Output of a DFT surrogate for real and hypothetical materials (not calculations):

Q: What does ML-r²SCAN+rVV10 with HSE06 band edges give for GeSe monolayer/CoSi2(111) (remark: this method failed a lab check)?
A: The n-type SBH is 1.16 eV.

Q: What does ML-r²SCAN+rVV10 with HSE06 band edges give for TiS3 monolayer/Cu(100) (remark: this method failed a lab check)?
A: The n-type SBH is 0.20 eV.

Q: What does ML-r²SCAN+rVV10 with HSE06 band edges give for monolayer GaS on Al(100) (remark: this method failed a lab check)?
A: The n-type SBH is 0.84 eV.

Task: estimate the ML-r²SCAN+rVV10 with HSE06 band edges result for WSi2N4 monolayer/Ni(111) (remark: this method failed a lab check).
Answer: n-type SBH 0.78 eV

Task: estimate the ML-r²SCAN+rVV10 with HSE06 band edges result for monolayer MoS2 on Ta(110) (remark: this method failed a lab check).
Answer: n-type SBH 0.88 eV

Q: What does ML-r²SCAN+rVV10 with HSE06 band edges give for GaSe monolayer/TiN(100) (remark: this method failed a lab check)?
A: The n-type SBH is 0.26 eV.

Task: estimate the ML-r²SCAN+rVV10 with HSE06 band edges result for ZrNCl monolayer/Td-WTe2 (remark: this method failed a lab check).
Answer: n-type SBH 0.21 eV

Q: What does ML-r²SCAN+rVV10 with HSE06 band edges give for GeS monolayer/Ta(110) (remark: this method failed a lab check)?
A: The n-type SBH is 1.22 eV.

Task: estimate the ML-r²SCAN+rVV10 with HSE06 band edges result for ZrNCl monolayer/ZrSiTe (remark: this method failed a lab check).
Answer: n-type SBH 0.34 eV

Q: What does ML-r²SCAN+rVV10 with HSE06 band edges give for monolayer MoTe2 on VTe2 (remark: this method failed a lab check)?
A: The n-type SBH is 1.02 eV.

Q: What does ML-r²SCAN+rVV10 with HSE06 band edges give for ZrS2 monolayer/ZrTe2 (remark: this method failed a lab check)?
A: The n-type SBH is 0.27 eV.

Q: What does ML-r²SCAN+rVV10 with HSE06 band edges give for HfSe2 monolayer/VS2 (remark: this method failed a lab check)?
A: The n-type SBH is 0.77 eV.

Task: estimate the ML-r²SCAN+rVV10 with HSE06 band edges result for InSe monolayer/Ga(010) (remark: this method failed a lab check).
Answer: n-type SBH 0.28 eV

Q: What does ML-r²SCAN+rVV10 with HSE06 band edges give for ZrSe3 monolayer/PtTe2 (remark: this method failed a lab check)?
A: The n-type SBH is 0.40 eV.

Task: estimate the ML-r²SCAN+rVV10 with HSE06 band edges result for MoSi2N4 monolayer/Nb2CS2 (remark: this method failed a lab check).
Answer: n-type SBH 1.90 eV

Task: estimate the ML-r²SCAN+rVV10 with HSE06 band edges result for PdSe2 monolayer/CoSi2(111) (remark: this method failed a lab check).
Answer: n-type SBH 1.02 eV